ordered Ge0.5Si0.5S2 [No. 14]
functional: ML-r2SCAN+rVV10
shear modulus: 9 GPa